Neural-network predictions for materials that may not exist (not simulated directly):

Calculations on orthorhombic InAcO3 in Pnma with ML-HSE06 yield an electronic permittivity of 4.17.
With ML-r2SCAN and HSE06, we obtain for monoclinic LaTeO4Cl in P21/c an electronic permittivity of 3.50.
With ML-r²SCAN, we obtain for orthorhombic TaTiBaRbSe6 in Cmc21 an electronic permittivity of 9.3.
Calculations on orthorhombic Bi2GaLiRb2 in Ibam with ML-HSE06 yield an electronic permittivity of 9.2.
Calculations on monoclinic Nb6MgO16 in Pm with ML-r2SCAN+U and HSE06 yield an electronic permittivity of 4.88.
With ML-HSE06, we obtain for orthorhombic RaRbF4 in Pnma an electronic permittivity of 2.44.
Calculations on orthorhombic FeRbBr3 in Pnma with ML-HSE06 yield an electronic permittivity of 3.42.
With ML-r2SCAN+U and HSE06, we obtain for cubic Nb2Fe2Cu3BaO12 in Pn-3 an electronic permittivity of 5.88.
With ML-r2SCAN and r2SCAN+rVV10, we obtain for Cu2GaSbS4 in Pmn21 an electronic permittivity of 9.6.
Calculations on cubic Sn4Cu3BaO12 in Im-3 with ML-HSE06 yield an electronic permittivity of 4.37.
With ML-HSE06, we obtain for trigonal RuRhBaO6 in P312 an electronic permittivity of 9.3.
Calculations on Bi3InO6 in R3m with ML-r2SCAN and r2SCAN+rVV10 yield an electronic permittivity of 5.87.